ML estimates for known or invented materials (not first-principles results)

crystal	symmetry	functional	ħω_p (max) [eV]
ordered Sn₀.₈Si₀.₂	Cmcm	ML-r2SCAN	4.27
CaCu₂Hf intermetallic	P6₃/mmc	ML-r2SCAN	4.14
yttrium scandium iridium boride (YSc₂IrB)	P4/mmm	ML-r2SCAN	3.55
Mg₂ScInAu₈ intermetallic	P1	ML-r2SCAN	5.12
Zn₄Re₆Sb₃Pt₆	Cm	ML-r2SCAN	2.47
CoPd₃Zn intermetallic	P2₁/m	ML-r2SCAN	5.07
Sc14Ir4Pt5Au	Immm	ML-r2SCAN	2.39
CaAg₂Ga₂ intermetallic	I4/mmm	ML-r2SCAN	6.71
Dy5As6S	C2/m	ML-r2SCAN+rVV10	4.61
SrNi4P2	Cmmm	ML-r2SCAN	4.51
bismuth scandium selenide (BiScSe₂)	P2/c	ML-r2SCAN+rVV10	5.29
PrZn4B	P6/mmm	ML-r2SCAN	5.09
MgInCu₂ intermetallic	Pnma	ML-r2SCAN	5.60
LiHf₆Al₉Ga₅ intermetallic	R3m	ML-r2SCAN	3.19
FeTa2Te6	P21/m	ML-r2SCAN+rVV10	2.39
LaMg₂BAu₄	R3̄m	ML-r2SCAN	5.05